Surrogate-model predictions

ML-HSE06 run on monoclinic HfO2, As at a Hf site paired with substitutional Mg on the Hf sublattice (remark: shallow levels aren't counted) finished: -1/-3 level relative to the VBM = 3.69 eV